Surrogate-model predictions

Crystal & Theory & Remark & Ideal work of separation [J/m²] \\
\hline
CrB-type TaB(010) on rhombohedral Ge₄As₂Te₇(0001) & ML-r2SCAN+rVV10 & this method failed a lab check: work of separation & 2.65 \\
rock-salt ThGe(100) on tetragonal TiAl(110) & ML-r2SCAN+rVV10 & - & 2.18 \\
P63/mmc Ru(0001) on P-3m1 MgI2(0001) & ML-r2SCAN+rVV10 & this method failed a lab check: work of separation & 0.45 \\
tetragonal TaP(001) on tetragonal Ti₄O₅(100) & ML-r2SCAN+rVV10 & - & 3.53 \\
Ca(111) deposited on IrO₂(110) (rutile structure) & ML-r2SCAN+rVV10 & this method has passed no lab check, and failed one on pairs that react & 4.51 \\
tetragonal Co₂B(101) on marcasite-type OsSb₂(010) & ML-r2SCAN+rVV10 & this method failed a lab check: work of separation & 2.3 \\
Im-3m Fe(110) on Fm-3m SrSe(100) & ML-r2SCAN+rVV10 & this method failed a lab check: work of separation & 1.04 \\
orthorhombic ZrPtGe(100) on cubic SrTiO₃(110) & ML-r2SCAN+rVV10 & this method failed a lab check: work of separation & 2.22 \\
monoclinic Pt₃Si(101̄) on body-centered cubic Mo(100) & ML-r2SCAN+rVV10 & - & 4.78 \\
Pt₃Sn(111) deposited on LaScO₃(100) (orthorhombic perovskite structure) & ML-r2SCAN+rVV10 & this method failed a lab check: a work of adhesion's change between two substrates & 1.24 \\
orthorhombic Ca₃GeO(011) on hexagonal ZnO(0001)A & ML-r2SCAN+rVV10 & - & 3.2 \\
tetragonal TaRu(101) on hexagonal BaAg₅(101̄0) & ML-r2SCAN+rVV10 & - & 2.67 \\